Task: estimate the ML-r²SCAN result for the (011) surface of La2WO5(O2) [Pnma].
Answer: surface energy per unit area 0.61 J/m2

Q: What does ML-GGA-PBEsol give for the (2-12) surface of CsSr6O6F [P1]?
A: The surface energy per unit area is 0.43 J/m2.